Calculated results with some random noise added

Within approximate HSE06, a La atom occupying a Hf site in polar orthorhombic HfO2 (remark: the host may rearrange around La_Hf(+1)) is found to have a transition level above valence band (+1/0) of 0.61 eV.